Machine-learning estimates, not calculations

Formula & Space group & Case & Method & Remark & Result \\
\hline
cuprite (Cu2O) & - & extra, interstitial Ni atom beside a Si_Cu substitution & ML-HSE06 & - & binding energy (positive if they attract) (Si_Cu(-1) + Ni_i(0) → Si_Cu–Ni_i(-1)) 0.68 eV \\
zinc-blende GaP & F-43m & one Mn atom in an interstitial position with I on the P sublattice as its nearest neighbour & estimated HSE06 & - & Fermi-level-dependent binding energy at the conduction band's bottom 0.56 eV \\
bixbyite Y2O3 & - & In_Y-V_O complex & ML-estimated HSE06 & - & binding energy of the pair in charge state -1 1.16 eV \\
ZrO2 & P21/c & vacancy-assisted As on O sites (with V_O) carrying total charge +3, monoclinic & surrogate r2SCAN & - & diffusion barrier 2.52 eV \\
α-quartz SiO2 & - & Ca_Si-S_O pair & surrogate HSE06 & - & neutral binding energy 3.74 eV \\
C & Fd-3m & Zr on the C site paired with a C vacancy in charge state +1, diamond-cubic & ML-HSE06 & - & long-range migration barrier 7.91 eV \\
garnet Y3Al5O12 & - & +1 state of vacancy-mediated Ga_O (V_O partner) & surrogate r2SCAN & - & diffusion barrier 2.65 eV \\
α-Al2O3 & - & nearest-neighbor pair of an extra, interstitial O atom and F replacing an O atom & ML-estimated HSE06 & shallow levels aren't counted & transition level above valence band (-1/-3) 8.06 eV \\
bulk hexagonal BN & - & vacancy of N next to interstitial Mn & ML-predicted HSE06 & shallow levels aren't counted & 0/-1 thermodynamic level (from VBM) 4.76 eV \\
zinc-blende ZnTe & - & V_Zn defect in the first coordination shell of the Zn monovacancy & ML-HSE06 & shallow levels aren't counted & thermodynamic -3/-4 level above the valence band 1.68 eV \\
LiTaO3 & R3c & interstitial Cd, q = 0, rhombohedral & ML-predicted HSE06 & - & energy barrier for diffusion (excluding formation) 1.05 eV \\
GaSb & - & diffusing Mn interstitials in charge state +2, zinc-blende & ML-predicted r2SCAN & - & long-range migration barrier 0.59 eV \\
2H-WSe2 & - & nearest-neighbor pair of Lu replacing a W atom and Cl substituting for Se & estimated HSE06 & - & neutral-state association energy 2.15 eV \\
4H-SiC & P63mc & sulfur on the silicon site beside phosphorus at a silicon site & ML-predicted HSE06 & - & binding energy (positive if they attract) (P_Si(+1) + S_Si(0) + e⁻ → P_Si–S_Si(0)) 0.56 eV \\
cubic Sc2O3 & Ia-3 & extra Be atom between lattice sites adjacent to Te occupying one O site & ML-predicted HSE06 & shallow levels aren't counted & thermodynamic +2/0 level above the valence band 4.54 eV \\
hafnon, HfSiO4 & - & Cl on O's site next to Y on Hf's site & ML-predicted HSE06 & - & equilibrium binding energy at the conduction band's bottom -0.17 eV \\
β-Si3N4 & - & complex of a B_Si substitution and a Zn atom occupying a Si site & estimated HSE06 & - & binding energy of the complex formed via B_Si(-1) + Zn_Si(-2) → B_Si–Zn_Si(-3) -1.05 eV \\
zinc-blende AlAs & F-43m & nearest-neighbour configuration of one P atom in place of a host As atom and the Ag_Al substitutional defect & ML-predicted HSE06 & shallow levels aren't counted & ε(-1/-2) referenced to the valence band edge 1.21 eV \\
Ge & Fd-3m & molybdenum hopping via vacancies, diamond-cubic, on Ge's site, paired with a vacancy of Ge, charge +1 & ML-r2SCAN & - & migration energy 1.26 eV \\
orthorhombic Si2N2O & - & nearest-neighbour pair of a single C atom replacing N and a single In atom replacing Si & surrogate HSE06 & - & binding energy of the neutral pair 0.67 eV \\
zinc-blende ZnSe & - & -2 state of the As_Zn-V_Zn pair & ML-r2SCAN & - & migration barrier 1.6 eV \\
HfZrO4 & Pc & In_Hf substitution next to Na replacing a Zr atom, an ordered alloy & surrogate HSE06 & - & neutral-state association energy 0.85 eV \\
polar orthorhombic HfO2 & - & complex of Be on the Hf site and an extra, interstitial O atom & surrogate HSE06 & - & pair binding energy at total charge -4 0.05 eV \\
β-Ga2O3 & - & complex of a F_O substitution and an extra, interstitial N atom & estimated HSE06 & - & binding energy evaluated at the host's own trapped hole's level -0.87 eV \\
tetragonal rutile SnO2 & - & Ca substituting for Sn and As occupying one Sn site on neighbouring sites & ML-HSE06 & - & binding energy of the complex formed via As_Sn(+1) + Ca_Sn(-2) → As_Sn–Ca_Sn(-1) 1.28 eV \\
bulk 2H-WS2 & - & La on W's site next to Sn on W's site & ML-predicted HSE06 & - & neutral complex dissociation energy 0.81 eV \\
wurtzite AlN & - & one N atom in an interstitial position and As substituting for N side by side & estimated HSE06 & - & charge-conserving binding energy for As_N(0) + N_i(+1) → As_N–N_i(+1) 0.78 eV \\
rock-salt MgO & - & Hf on Mg's site next to Ni on Mg's site & ML-predicted HSE06 & shallow levels aren't counted & distance of the +2/+1 level below the conduction band 2.26 eV \\
tetragonal SrTiO3 & I4/mcm & Li occupying one Sr site directly beside Mg at a site normally held by Ti & surrogate HSE06 & shallow levels aren't counted & -1/-3 level relative to the VBM 0.94 eV \\
InGaZnO4 & P2/m & first-neighbour pair formed by Si on the Ga sublattice and B occupying one Ga site, an ordered alloy & ML-estimated HSE06 & - & binding energy associated with B_Ga(+1) + Si_Ga(+1) → B_Ga–Si_Ga(+2) -0.02 eV \\
zinc-blende InP & - & extra Cr atom between lattice sites next to one Zn atom in place of a host In atom & ML-HSE06 & - & charge-neutral pair binding energy 1.68 eV \\
wurtzite GaN & P63mc & La on Ga's site next to Sb on Ga's site & surrogate HSE06 & - & reaction energy gain for La_Ga(0) + Sb_Ga(+2) + e⁻ → La_Ga–Sb_Ga(+1) 0.06 eV \\